{"formula": "Sr13Cu8Ni2Rh18 intermetallic", "sg": "P-4m2", "xc": "ML-DFT (r2SCAN)", "spectral width of the hyperbolic regime [eV]": 0.00}
{"formula": "Cs4SnO4 (cesium tin oxide)", "sg": "P-1", "xc": "ML-DFT (r2SCAN)", "estimated direct band gap with SOC [eV]": 3.1}